Surrogate-model predictions

silicon, substitutional Te on the Si site adjacent to the Cr interstitial; ML-HSE06 (remark: shallow levels aren't counted); transition level for +2/+1 relative to the VBM: 0.47 eV
polar orthorhombic HfO2, nearest-neighbor pair of a Cu atom at an interstitial site and a Hf vacancy; ML-HSE06 (remark: shallow levels aren't counted); location of ε(-1/-2) above the valence band edge: 1.72 eV
cubic Y2O3 [Ia-3], vacancy of O next to interstitial Ni; ML-HSE06 (remark: shallow levels aren't counted); 0/-1 thermodynamic level (from VBM): 5.15 eV
β-Si3N4, Be atom occupying a Si site paired with a Se_N substitution; estimated HSE06 (remark: shallow levels aren't counted); ε(+1/0) − E_V: 0.53 eV
wurtzite AlN, As at a site normally held by N next to a single Ag atom replacing Al; ML-estimated HSE06 (remark: shallow levels aren't counted); thermodynamic charge transition level (0/-1) from the valence band: 2.14 eV
θ-Al2O3, As on O's site next to Si on Al's site; surrogate HSE06 (remark: shallow levels aren't counted); position of the 0/-2 level above the VBM: 6.49 eV
zircon-type HfSiO4, Mg_Si-Cl_i complex; ML-HSE06 (remark: shallow levels aren't counted); -2/-3 charge-state transition energy above the VBM: 4.83 eV
4H-SiC, Be_Si-Fe_i pair; ML-estimated HSE06 (remark: shallow levels aren't counted); transition level for +1/0 relative to the VBM: 0.53 eV
β-Ga2O3 [C2/m], one C atom in an interstitial position and Sn on the Ga sublattice side by side; ML-HSE06 (remark: shallow levels aren't counted); thermodynamic charge transition level (+3/+2) from the valence band: 2.06 eV
alpha-quartz SiO2 [P3221], single Sb atom replacing Si and one N atom in an interstitial position side by side; ML-HSE06 (remark: shallow levels aren't counted); +3/+2 thermodynamic level (from VBM): 0.09 eV
monoclinic ZrO2, Ag replacing a Zr atom next to W replacing a Zr atom; ML-HSE06 (remark: shallow levels aren't counted); +2/+1 ionization level above the VBM: 0.56 eV